Machine-learning estimates, not calculations

According to ML-predicted r2SCAN+rVV10, Immm Ti3B4(001) on R-3c CaCO3(0001) (remark: this method failed a lab check: work of separation) has a work of separation of 1.07 J/m². According to ML-predicted r2SCAN+rVV10, Fm-3m LaS(100) on Fm-3m PaN(111) has a work of separation of 1.7 J/m². At the ML-predicted r2SCAN+rVV10 level, F-43m SiC(110) on P4/mbm RbAlF4(001) shows a work of separation of 0.2 J/m². At the ML-predicted r2SCAN+rVV10 level, cubic Ca (110)/cubic Pd (110) shows a work of separation of 3.74 J/m². According to ML-predicted r2SCAN+rVV10, hexagonal Zr2InN (10-10)/cubic NdCd (110) has a work of separation of 1.54 J/m². According to ML-predicted r2SCAN+rVV10, cubic ZnSe (110)/monoclinic LaTaO4 (100) has a work of separation of 0.75 J/m². At the ML-predicted r2SCAN+rVV10 level, W (111) [Im-3m]/rhombohedral RbLuS2 (10-11) (remark: this method failed a lab check: work of separation) shows a work of separation of 0.98 J/m². According to ML-predicted r2SCAN+rVV10, cubic NdPt2 (110)/cubic YIr2 (110) has a work of separation of 4.45 J/m².